Surrogate-model predictions

| Compound | Space group | Case | Functional | Remark | Result |
|---|---|---|---|---|---|
| SiC | P63mc | vacancy-mediated Lu diffusion, 4H, on Si's site, paired with a vacancy of Si, charge -2 | ML-estimated r2SCAN | - | migration barrier 3.7 eV |
| hexagonal La2O3 | - | Sr on La's site next to interstitial F | estimated HSE06 | shallow levels aren't counted | (0/-1) level measured from the valence band maximum 1.06 eV |